| crystal | symmetry | system | functional | migration energy barrier [eV] |
|---|---|---|---|---|
| ZrLiSi2O6 | #15 | V_Li migration, ion charge: 1, path: the easiest | ML-r2SCAN+U on a learned potential's paths | 1.31 |
| calcium hafnate | #62 | V_Ca migration, ion charge: 2, path: the easiest | ML-r2SCAN on a learned potential's paths | 3.08 |
| Sr2Sb2Se5 | #20 | V_Sr migration, ion charge: 1, path: the easiest | ML-HSE06 on a learned potential's paths | 0.89 |
| ScAlO3 | #62 | V_O migration, ion charge: -2, path: the easiest | ML-r2SCAN on a learned potential's paths | 0.82 |
| tantalum diboride | #191 | V_B migration, path: the easiest | ML-r2SCAN on a learned potential's paths | 1.44 |
| YMg5Rh2 | Immm | Mg migration by the interstitial mechanism, path: the easiest | ML-r2SCAN on a learned potential's paths | 0.26 |
| Lu2TeS2 | #166 | V_Lu migration, ion charge: 2, path: the easiest | ML-HSE06 on a learned potential's paths | 1.43 |
| GaAlSbAsO8 | #88 | O_i migration, ion charge: 2, path: the easiest | ML-r2SCAN on a learned potential's paths | 0.90 |
| NdNiB | P4/nmm | Ni migration by the interstitial mechanism, path: the easiest | ML-r2SCAN on a learned potential's paths | 0.88 |
| magnesium fluoride | #225 | Mg_i migration, ion charge: 2, path: the easiest | ML-r2SCAN on a learned potential's paths | 1.23 |
| WCaBO5 | #15 | V_W migration, ion charge: 1, path: the easiest | ML-HSE06 on a learned potential's paths | 2.36 |
| Co2Zr2Si | #65 | V_Si migration, path: the easiest | ML-r2SCAN on a learned potential's paths | 1.57 |